Rough figures, taken from calculations and perturbed at random

Co (space group P63/mmc), vacancy-assisted In on Co sites (with V_Co), hcp
functional: approximate r2SCAN
diffusion barrier (in all three dimensions): 0.86 eV

ferroelectric orthorhombic HfO2, Ta on Hf's site
functional: approximate HSE06
(0/-1) level measured from the valence band maximum: 5.04 eV

rutile TiO2, V_O-H_i complex
functional: approximate HSE06
remark: sensitive to the host's soft mode; the atom fills the vacancy
binding energy (positive if they attract) (v_O(+1) + H_i(0) → v_O–H_i(+1)): 0.41 eV

zinc-blende GaAs (space group F-43m), S at a site normally held by As in the first coordination shell of the S-on-As substitution
functional: approximate HSE06
remark: the host may rearrange around S_As–S_As(0)
energy lowering upon pairing, S_As(+1) + S_As(+1) + 2 e⁻ → S_As–S_As(0): 0.42 eV